- PuSc2Li2S6 (C2/m): ML-r²SCAN+rVV10 shifted to the HSE06 gap estimated absorption onset relative to the band gap 0.23 eV